Estimated by a model fitted to DFT

Within ML-predicted r²SCAN+rVV10, P42/nmc HfO2(101) on P63mc AlN(0001)B is found to have an interface separation energy of 3.24 J/m². a film of C(110) [Fd3̄m] on NdOBr(001) [P4/nmm] was studied in ML-predicted r²SCAN+rVV10, where its interface separation energy equals 0.23 J/m². Within ML-predicted r²SCAN+rVV10, a film of TiAlN₂(110) [P4/mmm] [rock salt (100)] on LiZn(100) [Fd3̄m] is found to have an interface separation energy of 1.95 J/m². I4/mcm Nb5Si3(101) on R-3m B13C2(01-12) was studied in ML-predicted r²SCAN+rVV10, where its interface separation energy equals 4.77 J/m². Within ML-predicted r²SCAN+rVV10, a film of WB(001) [I4₁/amd] on MgCu₂(100) [Fd3̄m] is found to have an interface separation energy of 3.25 J/m². a film of Y₂C(101̄4) [R3̄m] on Pt(110) [Fm3̄m] was studied in ML-predicted r²SCAN+rVV10, where its interface separation energy equals 4.46 J/m². Within ML-predicted r²SCAN+rVV10, Pm-3m TbHg(110) on I-43d Sc4C3(110) (remark: this method failed a lab check: work of separation) is found to have an interface separation energy of 2.52 J/m². a film of ScPt(110) [Pm3̄m] on CdTe(110) [F4̄3m] was studied in ML-predicted r²SCAN+rVV10 (remark: this method failed a lab check: work of separation), where its interface separation energy equals 1.32 J/m².